Machine-learning estimates, not calculations

surrogate HSE06 gives W on Si's site next to interstitial Cu in ZrSiO4 (space group I41/amd) (remark: shallow levels aren't counted) a transition level above valence band (+2/+1) of 3.66 eV.
ML-predicted HSE06 predicts that a complex of K at the Hf position and Se at the O position (K_Hf–Se_O) in ferroelectric orthorhombic HfO2 has a binding energy (positive if they attract) (K_Hf(-1) + Se_O(+2) → K_Hf–Se_O(+1)) of 3.18 eV.
surrogate HSE06 gives interstitial Cu next to interstitial Ni in zinc-blende ZnS (space group F-43m) a binding energy (positive if they attract) (between neutral defects) of 0.38 eV.
ML-predicted HSE06 predicts that interstitial Zn next to interstitial Zn in wurtzite ZnO (space group P63mc) has a binding energy (positive if they attract) (Fermi level at the conduction band's bottom) of -0.53 eV.